Surrogate-model predictions

[estimated r2SCAN+rVV10] hexagonal Zr(0001) grown on hexagonal Zr₅Al₃C(101̄0): work of separation = 3.31 J m⁻²
[estimated r2SCAN+rVV10] P63/mmc V2AlC(0001) on Fm-3m AgCl(110) (remark: this method failed a lab check: work of separation): work of separation = 2.54 J m⁻²
[estimated r2SCAN+rVV10] rhombohedral Ba₂NF(0001) grown on cubic InP(111)B: work of separation = 0.71 J m⁻²
[estimated r2SCAN+rVV10] Pnma NiGe(101) on P-3m1 TiTe2(0001): work of separation = 1 J m⁻²
[estimated r2SCAN+rVV10] Pm-3n Mo3Ga(110) on Pm-3m ThTe(110): work of separation = 3.17 J m⁻²
[estimated r2SCAN+rVV10] monoclinic TaS₃(101̄) grown on tetragonal TiAl(001): work of separation = 3.48 J m⁻²
[estimated r2SCAN+rVV10] I-4 Zr3Te(110) on I4/mmm Sr3Ti2O7(001) (remark: this method failed a lab check: work of separation): work of separation = 2.1 J m⁻²
[estimated r2SCAN+rVV10] cubic ZrMo₂(110) grown on tetragonal BiOF(001) (remark: this method failed a lab check: work of separation): work of separation = 1.59 J m⁻²
[estimated r2SCAN+rVV10] Fm-3m InTe(100) on P6/mmm TaB2(0001): work of separation = 2.43 J m⁻²
[estimated r2SCAN+rVV10] cubic LiI(110) grown on cubic PtP₂(110): work of separation = 0.73 J m⁻²
[estimated r2SCAN+rVV10] tetragonal TiAl₃(001) grown on cubic Pd₃Sn(100): work of separation = 5.3 J m⁻²
[estimated r2SCAN+rVV10] NaCl-type HoS(100) grown on defect chalcopyrite ZnIn₂Te₄(001) (remark: this method failed a lab check: work of separation): work of separation = 0.91 J m⁻²
[estimated r2SCAN+rVV10] pyroxene-type BiGaO₃(001) grown on orthorhombic LaGaO₃(100): work of separation = 1.6 J m⁻²
[estimated r2SCAN+rVV10] L12 Ni₃Si(100) grown on cubic Ta₃Al₂C(100): work of separation = 5.13 J m⁻²
[estimated r2SCAN+rVV10] cubic YIr₂(110) grown on hexagonal WB₂(0001): work of separation = 5.26 J m⁻²
[estimated r2SCAN+rVV10] R-3m MgAl2Se4(0001) on Pn-3m SiC2N4(110): work of separation = 0.15 J m⁻²
[estimated r2SCAN+rVV10] Cmc21 Bi2SiO5(100) on R-3m La2GeI2(0001): work of separation = 0.21 J m⁻²
[estimated r2SCAN+rVV10] α-Li₃N(112̄0) grown on lorándite TlAsS₂(001): work of separation = 1.25 J m⁻²
[estimated r2SCAN+rVV10] orthorhombic IrSi(011) grown on trigonal Tm₂O₂S(011̄1) (remark: this method failed a lab check: work of separation): work of separation = 1.54 J m⁻²
[estimated r2SCAN+rVV10] anti-ThCr2Si2-type Gd₂BiO₂(001) grown on cubic PtAl(100): work of separation = 2.49 J m⁻²
[estimated r2SCAN+rVV10] cubic SrMg(100) grown on rock-salt MgO(100) (remark: this method failed a lab check: work of separation): work of separation = 0.63 J m⁻²
[estimated r2SCAN+rVV10] rutile RuO₂(100) grown on SnSe(010) [Cmcm] (remark: this method failed a lab check: work of separation): work of separation = 0.73 J m⁻²
[estimated r2SCAN+rVV10] tetragonal WSi₂(101) grown on trigonal SiTe₂(0001): work of separation = 1.16 J m⁻²
[estimated r2SCAN+rVV10] hexagonal Mg(0001) grown on orthorhombic Hf₃AlN(001): work of separation = 2.29 J m⁻²